According to ML-r2SCAN+rVV10, La6SiIn2Se3 (space group Pmmn) has a modulus of rigidity (G) of 31.2 GPa.

At the ML-DFT (r2SCAN) level, CrAuPt2 (space group P4/mmm) shows a modulus of rigidity (G) of 67 GPa.

According to ML-DFT (r2SCAN), GaMo<sub>3</sub>N<sub>5</sub> (space group P4/mbm, #127) has a modulus of rigidity (G) of 141 GPa.

According to ML-r2SCAN+rVV10, RbSnI3 (space group Pm-3m) has a modulus of rigidity (G) of 9.0 GPa.

According to ML-DFT (r2SCAN), Au<sub>4</sub>FeRuSi<sub>6</sub>Y<sub>3</sub> (space group I-4m2, #119) has a modulus of rigidity (G) of 57 GPa.

At the ML-DFT (r2SCAN) level, Zr16Sc8Ti3 (space group P21212) shows a modulus of rigidity (G) of 39.6 GPa.

At the ML-DFT (r2SCAN) level, CuInZrSe3 (space group P21/m) shows a modulus of rigidity (G) of 17.3 GPa.

According to ML-DFT (r2SCAN), AgAlAuGa (space group F-43m, #216) has a modulus of rigidity (G) of 15.0 GPa.

At the ML-DFT (r2SCAN) level, Ti3NiIr2Rh2Al (space group Amm2) shows a modulus of rigidity (G) of 100 GPa.

According to ML-DFT (r2SCAN), YPt2In5 (space group Immm) has a modulus of rigidity (G) of 29.7 GPa.

According to ML-r2SCAN+rVV10, CaY2O4 (space group Fd-3m) has a modulus of rigidity (G) of 51 GPa.

At the ML-DFT (r2SCAN) level, Cu<sub>3</sub>Ir<sub>4</sub>O<sub>15</sub>W (space group R32, #155) shows a modulus of rigidity (G) of 95 GPa.

According to ML-DFT (r2SCAN), TlBa2RhNb2O9 (space group P-3m1) has a modulus of rigidity (G) of 98 GPa.

According to ML-r2SCAN+U, As<sub>2</sub>Ba<sub>2</sub>MnO<sub>8</sub> (space group P2<sub>1</sub>/c, #14) has a modulus of rigidity (G) of 25.1 GPa.

According to ML-DFT (r2SCAN), Hf<sub>2</sub>O<sub>6</sub>Ti (space group P4<sub>2</sub>/mnm, #136) has a modulus of rigidity (G) of 110 GPa.

At the ML-r2SCAN+rVV10 level, ScMoSbO6 (space group Pc) shows a modulus of rigidity (G) of 93 GPa.